Estimated by a model fitted to DFT

ML-predicted r2SCAN+rVV10 gives cubic LiBr(110) deposited on cubic K$_2$Se(111) a work of separation W$_{sep}$ of 0.19 J m-2.

ML-predicted r2SCAN+rVV10 gives face-centered cubic Rh(100) deposited on hexagonal TaB$_2$(10-12) a work of separation W$_{sep}$ of 5.47 J m-2.

ML-predicted r2SCAN+rVV10 gives Cu(111) on SrMoO4(001) (scheelite structure) (remark: this method failed a lab check: a work of adhesion's change between two substrates) a work of separation W$_{sep}$ of 0.64 J m-2.

ML-predicted r2SCAN+rVV10 predicts that TiSi$_2$(010) (Fddd) deposited on tetragonal WB(001) has a work of separation W$_{sep}$ of 3.28 J m-2.

ML-predicted r2SCAN+rVV10 gives monoclinic MoTe$_2$(001) deposited on hexagonal NbAu$_2$(10-10) a work of separation W$_{sep}$ of 1.76 J m-2.

ML-predicted r2SCAN+rVV10 predicts that Pm-3m SrHg(100) on I41md TaP(103) has a work of separation W$_{sep}$ of 1.93 J m-2.

ML-predicted r2SCAN+rVV10 gives hexagonal Pr(0001) deposited on rhombohedral Bi$_4$Se$_3$(0001) a work of separation W$_{sep}$ of 2.14 J m-2.

ML-predicted r2SCAN+rVV10 predicts that B2 LiTl(110) deposited on cubic CaTe(100) (remark: this method failed a lab check: work of separation) has a work of separation W$_{sep}$ of 0.49 J m-2.